Output of a DFT surrogate for materials that may not exist (not simulated directly).

When a Mg-site vacancy (V_{Mg}) in MgBaTe2 [Pnma, #62] is calculated with ML-hybrid DFT (HSE06) (remark: further charges may be stable), the (0/-) defect level above the top of the valence band is 0.4 eV.
We ran ML-DD-RSH-CAM on Ge on Al's site in Ca3Al2Si3O12 [Ia-3d] (remark: further charges may be stable) and found that its (0/-) defect level above the top of the valence band is 7.4 eV.
We ran ML-DD-RSH-CAM on Li substituting for Y (Li_{Y}) in YPS4 [C2/m, #12] (remark: further charges may be stable) and found that its (0/-) defect level above the top of the valence band is 1.2 eV.
When Mg substituting for Al (Mg_{Al}) in alpha-AlLi3F6 is calculated with ML-r2SCAN with HSE06 band edges (remark: further charges may be stable), the (0/-) defect level above the top of the valence band is 3.2 eV.
When a N-site vacancy (V_{N}) in Al2ScNa12H12N3 [P-1, #2] is calculated with ML-DD-RSH-CAM (remark: further charges may be stable), the (0/-) defect level above the top of the valence band is 4.5 eV.
When K substituting for Ba (K_{Ba}) in BaZn2P2O8 [P2_1/c, #14] is calculated with ML-DD-RSH-CAM (remark: further charges may be stable), the (0/-) defect level above the top of the valence band is 2.4 eV.
We ran ML-r2SCAN with HSE06 band edges on Al substituting for Si (Al_{Si}) in CaSi2O5 [Pbam, #55] (remark: further charges may be stable) and found that its (0/-) defect level above the top of the valence band is 1.5 eV.
When Li on Zn's site in Sr2ZnSe3 [Cc] is calculated with ML-r2SCAN+rVV10 with HSE06 band edges (remark: further charges may be stable), the (0/-) defect level above the top of the valence band is 0.5 eV.
When Ni substituting for Lu (Ni_{Lu}) in LuBaF5 [C2/c, #15] is calculated with ML-DD-RSH-CAM (remark: further charges may be stable), the (0/-) defect level above the top of the valence band is 4.1 eV.
When a P-site vacancy (V_{P}) in Ag3P4S3Br3 [Pnma, #62] is calculated with ML-hybrid DFT (HSE06) (remark: further charges may be stable), the (0/-) defect level above the top of the valence band is 1.2 eV.
We ran ML-hybrid DFT (HSE06) on S on F's site in CsBF4 [Pnma] (remark: further charges may be stable) and found that its (0/-) defect level above the top of the valence band is 5.9 eV.
We ran ML-r2SCAN with HSE06 band edges on Al on Si's site in ZnGa2SiAs4 [I-42m] (remark: further charges may be stable) and found that its (0/-) defect level above the top of the valence band is 0.0 eV.
We ran ML-hybrid DFT (HSE06) on Mg on Li's site in Li3NbO4 [I-43m] (remark: further charges may be stable) and found that its (0/-) defect level above the top of the valence band is 4.9 eV.
We ran ML-DFT (r2SCAN) on a S-on-Sb antisite (S_{Sb}) in CuSbOS [P4/nmm, #129] (remark: further charges may be stable) and found that its (0/-) defect level above the top of the valence band is 0.1 eV.
We ran ML-r2SCAN with HSE06 band edges on a P-on-O antisite (P_{O}) in Ba3BO3P [P6_3/mmc, #194] (remark: further charges may be stable) and found that its (0/-) defect level above the top of the valence band is 0.9 eV.
We ran ML-DD-RSH-CAM on Hf on Al's site in Ga7AlAs8 [F-43m] (remark: further charges may be stable) and found that its (0/-) defect level above the top of the valence band is 1.8 eV.
When Nb substituting for Mo (Nb_{Mo}) in MoWS4 [P-3m1, #164] is calculated with ML-r2SCAN+rVV10 with HSE06 band edges (remark: further charges may be stable), the (0/-) defect level above the top of the valence band is 0.1 eV.
When N substituting for O (N_{O}) in LaBa2SbO6 [R-3, #148] is calculated with ML-DD-RSH-CAM (remark: further charges may be stable), the (0/-) defect level above the top of the valence band is 3.4 eV.
When Sn on In's site in Sr3InRhO6 [R-3c] is calculated with ML-hybrid DFT (HSE06) (remark: further charges may be stable), the (0/-) defect level above the top of the valence band is 2.8 eV.
When a S-site vacancy (V_{S}) in UAg3Sr2S6 [C2/m, #12] is calculated with ML-r2SCAN with HSE06 band edges (remark: further charges may be stable), the (0/-) defect level above the top of the valence band is 1.5 eV.
When F substituting for O (F_{O}) in BaSiO3 [C2/m, #12] is calculated with ML-hybrid DFT (HSE06) (remark: further charges may be stable), the (0/-) defect level above the top of the valence band is 5.1 eV.
We ran ML-DD-RSH-CAM on O on Ir's site in Hf21Ir3S32O16 [Cc] (remark: further charges may be stable) and found that its (0/-) defect level above the top of the valence band is 1.1 eV.
When a Br-site vacancy (V_{Br}) in C8H12Br2In4 [P2_1/c, #14] is calculated with ML-DD-RSH-CAM (remark: further charges may be stable), the (0/-) defect level above the top of the valence band is 3.9 eV.
When N on O's site in K2Pb(SO4)2 [R-3m] is calculated with ML-hybrid DFT (HSE06) (remark: further charges may be stable), the (0/-) defect level above the top of the valence band is 2.0 eV.
We ran ML-r2SCAN with HSE06 band edges on an O-on-S antisite (O_{S}) in La4O4S3 [Amm2, #38] (remark: further charges may be stable) and found that its (0/-) defect level above the top of the valence band is 2.5 eV.
We ran ML-hybrid DFT (HSE06) on As vacancy in InAs [F-43m] (remark: further charges may be stable) and found that its (0/-) defect level above the top of the valence band is 0.6 eV.
We ran ML-hybrid DFT (HSE06) on Sb substituting for Ge (Sb_{Ge}) in Al2BaGe2O8 [C2/c, #15] (remark: further charges may be stable) and found that its (0/-) defect level above the top of the valence band is 4.1 eV.
We ran ML-r2SCAN with HSE06 band edges on Co substituting for Ca (Co_{Ca}) in weberite Ca2Sb2O7 (remark: further charges may be stable) and found that its (0/-) defect level above the top of the valence band is 3.8 eV.
We ran ML-r2SCAN with HSE06 band edges on a Gd-on-O antisite (Gd_{O}) in Sc3GdO6 [Pcca, #54] (remark: further charges may be stable) and found that its (0/-) defect level above the top of the valence band is 4.5 eV.
When an As-on-Ga antisite (As_{Ga}) in Al2GaAs3 [Cc, #9] is calculated with ML-r2SCAN+rVV10 with HSE06 band edges (remark: further charges may be stable), the (0/-) defect level above the top of the valence band is 2.0 eV.
When C substituting for O (C_{O}) in TcCsO4 [Pbcn, #60] is calculated with ML-r2SCAN+rVV10 with HSE06 band edges (remark: further charges may be stable), the (0/-) defect level above the top of the valence band is 4.0 eV.
We ran ML-DFT (r2SCAN) on Nb substituting for Hf (Nb_{Hf}) in HfO2 [P2_1/c, #14] (remark: further charges may be stable) and found that its (0/-) defect level above the top of the valence band is 4.3 eV.